Surrogate-model predictions for possibly hypothetical materials (not calculations).

Crystal, Space group, Case, Theory, Migration barrier [eV]
Ba2ZnS3, Pnma, "zinc interstitial migration, ion charge: 2, path: the easiest", ML-r²SCAN on a learned potential's paths, 0.67